Q: What does ML-r2SCAN with HSE06 band edges give for copper-site magnesium (Mg_Cu) in Cu2BiLaO2Se2 (P4mm) (remark: further charges may be stable)?
A: The transition level ε(+/0) measured from the VBM is 1.02 eV.

Task: estimate the ML-RPBE result for the Ni3Y2Si (0001) surface (P6_3/mmc).
Answer: S adsorption energy (RPBE) -2.89 eV

Task: estimate the ML-r²SCAN result for K2RuF6 (P-3m1).
Answer: bulk modulus 34.1 GPa

Task: estimate the ML-r²SCAN result for the Ta4O (11-1) surface (P2/c).
Answer: work function φ 4.16 eV

Q: What does ML-r2SCAN+rVV10 give for a-Si0.63Mg0.37OxNy (N/(N+O) = 0.5) (remark: a learned potential made the glass)?
A: The Young's modulus E is 155 GPa.

Task: estimate the ML-r²SCAN result for AlGaTeO6 (C2).
Answer: m_h 4.0 mₑ

Task: estimate the ML-r²SCAN result for a-Hf0.72La0.11Si0.1Ta0.07O1.98 (remark: a learned potential made the glass).
Answer: total dielectric constant (electronic + ionic) 17.9

Q: What does ML-r²SCAN give for Mg3Rh20B6 (Fm-3m) (remark: without LO-TO splitting)?
A: The highest optical phonon frequency at Γ is 552 cm^-1.

Q: What does ML-HSE give for the In2AlKO5 (101) surface (P1) (from the bulk band edges)?
A: The ionization potential (IP) is 6.17 eV.

Task: estimate the ML-r²SCAN result for GaLaN2 (I-42d).
Answer: enthalpy of formation -0.97 eV/atom

Q: What does ML-r2SCAN+rVV10 with HSE06 band edges give for 1L TiS3 contacted by Au(111) (remark: this method failed a lab check)?
A: The E_c − E_F at the interface is 0.28 eV.

Q: What does ML-r2SCAN+rVV10 give for a-Ge20Se52Te28 (remark: a learned potential made the glass)?
A: The ΔE_f is -0.08 eV/atom.